ML estimates (not first-principles results)

ML-r²SCAN gives SrNb2O5 [Pmna] an elastic shear modulus of 58 GPa.
ML-r²SCAN gives O3 Pd1 Sr1 [Cmmm] a directionally averaged lattice thermal conductivity κl at room temperature for a monoisotopic composition (Peierls–Boltzmann equation, r2SCAN) of 14.9 W/mK.
ML-HSE predicts that interstitial Y in YInSbP [I-42d] (remark: further charges may be stable) has an ε(1+/0) − Ev of 0.67 eV.
ML-r2SCAN+rVV10 gives amorphous Hf27.5Al11.2O40.5N20.8 (remark: a learned potential made the glass) a mass density ρm of 8.41 g/cm3.
ML-rev-vdW-DF2 gives Mo1 Se12 Si1 Sn2 Ti2 [C2/m] a ΔEf of -0.62 eV/atom.
ML-r²SCAN predicts that Fe3 Si4 Zn2 (100) [Cmcm] has a work function Φ of 4.61 eV.
ML-r²SCAN predicts that amorphous S80Y14Ti6 oxynitride with 38% N (remark: a learned potential made the glass) has an estimated bandgap energy with band tails included of 2.07 eV.
ML-r²SCAN predicts that Ga2 Ir3 K9 Li4 O18 [Amm2] has a ΔEf of -1.58 eV/atom.
ML-r2SCAN with HSE06 band edges gives oxygen-site nitrogen (N_O) in cubic perovskite strontium metasilicate (remark: further charges may be stable) an ε(1+/0) − Ev of 1.25 eV.
ML-r²SCAN predicts that Bi3Co on amorphous HfO2 with 7 O/nm² between them (remark: a learned potential made the glass) has a rigid work of separation of 2.17 J m-2.
ML-r²SCAN gives amorphous Si83Y17 oxynitride with 34% N (remark: a learned potential made the glass) an energy of formation of -2.34 eV/atom.
ML-r²SCAN predicts that Ge1 La2 Te1 (10-17) [R-3m] has a surface energy γ of 0.77 J m-2.